Source of all values: a machine-learned model estimating the named method's output, not calculations or measurements. Some random noise has been added.

For a system consisting of an interstitial Pt atom added to the vacancy-centred B2V cluster in diamond cubic Si (Fd-3m), the estimated HSE interstitial binding energy (relative to the existing neutral cluster and a distant neutral interstitial, positive if bound) is about 4.55 eV.
The estimated r²SCAN result for the work of separation (relaxed, with the impurity staying on whichever surface gives the lower energy) of the Mo(110)/LaOCl(001) interface after the addition of O at 0.75 monolayer coverage (remark: not checked against measurements) is about 0.1 J m⁻².
In estimated r²SCAN, the interface segregation energy associated with an interstitial Ni atom sitting between the Ti (hcp) film and the Si(001) surface (remark: an idealized interface) is -1.3 eV.
System: Al on a host lattice site at the Si(001) face beneath a layer of EuSi2 (ThSi2 type) (remark: an idealized interface); functional: estimated r²SCAN; segregation energy (best interface site versus semiconductor bulk, negative values favour pile-up): -1.2 eV.
Property: binding energy Eb for neutral defects (positive means attraction); system: Te on O's site next to interstitial H in ZrSiO4 (I41/amd); estimated HSE value: about -0.5 eV.
In estimated HSE, the pairing energy (neutral pair from neutral constituents, energy cost of separating the pair) associated with the Pd_Zr-V_O associate in HfZrO₄ (Pc, ordered alloy) is 4.6 eV.
